# Output of a DFT surrogate for known or invented materials (not calculations)

B4AsP3 (Pmn21), (010) facet | ML-r²SCAN+rVV10 | ionization potential (IP) 5.1 eV
AuAsF6 (F-43m) | ML-DFT (r2SCAN) | hole effective mass 8 mₑ
Th2C2Se (C2/c), carbon–selenium anti-site defect pair, charge: 0 | ML-DFT (r2SCAN) | swap energy ΔE_swap for two nearby atoms 4.2 eV
Zr (I4/mmm), dilute Mg solute | ML-DFT (r2SCAN) | enthalpy of dissolution of the solute from its elemental form 0.2 eV